compound; symmetry; functional; remark; result
BiAl3Te3; Cmc21; ML-r²SCAN+rVV10; -; m_e* 0.37 m_e
O dissolved in Co at 600 K; -; ML-r2SCAN; -; ΔG_seg at grain boundaries -1.03 eV
BaTiTaOx glass (Ba:Ti:Ta = 59:22:19); -; ML-r²SCAN+rVV10; a learned potential made the glass; modulus of elasticity 51.2 GPa
amorphous As68Al23Y9 oxynitride with 5% N; -; ML-HSE06; a learned potential made the glass; estimated E_g (with band tails) 4.34 eV